ML-r²SCAN predicts that a-Zn₀.₇₃Si₀.₁₈Sn₀.₀₉O₁.₂₇ (remark: a learned potential made the glass) has a static relative permittivity of 11.
ML-r²SCAN predicts that amorphous B16Ga31P10Se43 (remark: a learned potential made the glass) has a static relative permittivity of 12.
ML-r²SCAN predicts that a-Zn₀.₄₄In₀.₃₁Sn₀.₂₃Zr₀.₀₂O₁.₄₀₅ (remark: a learned potential made the glass) has a static relative permittivity of 15.
ML-r²SCAN gives a-TaSiOxNy (Ta:Si = 84:16, O:N = 68:32) (remark: a learned potential made the glass) a static relative permittivity of 19.